ML estimates for materials that may not exist (not calculations):

monoclinic zinc zirconium molybdenum oxide (Zn2ZrMoO6) (space group P21/c)
functional: ML-HSE06 hybrid DFT
predicted band gap: 1.78 eV

orthorhombic AsK2O4Rb (space group Pna21)
functional: ML-HSE06 hybrid DFT
predicted band gap: 5.39 eV

tetragonal NSbSr2Zn (space group P4/mmm)
functional: ML-HSE06 hybrid DFT
predicted band gap: 0.00 eV

orthorhombic MnNi7SSi (space group Imm2)
functional: ML-HSE06 hybrid DFT
predicted band gap: 0.00 eV

orthorhombic AgRb7S23Sc8Sn7 (space group Cmcm)
functional: ML-HSE06 hybrid DFT
predicted band gap: 1.60 eV

monoclinic AlCa4N17Si10 (space group Pm)
functional: ML-HSE06 hybrid DFT
predicted band gap: 4.64 eV

hexagonal hafnium aluminum carbide (HfAl4C4) (space group P-6m2)
functional: ML-HSE06 hybrid DFT
predicted band gap: 0.05 eV

cubic molybdenum iron telluride (MoFeTe) (space group F-43m)
functional: ML-GW (G0W0 from HSE06)
predicted band gap: 0.32 eV

rhombohedral In3NbSb3Si (space group R3)
functional: ML-HSE06 hybrid DFT
predicted band gap: 0.00 eV

DyAgTeS (space group P3m1)
functional: ML-DD-r2SCANH
remark: 4f levels left out
predicted band gap: 2.32 eV

rhombohedral Cl2FU (space group R3m)
functional: ML-HSE06 hybrid DFT
predicted band gap: 2.36 eV

C12H8Br2N2O2 (space group P21/c)
functional: ML-HSE06 hybrid DFT
predicted band gap: 3.63 eV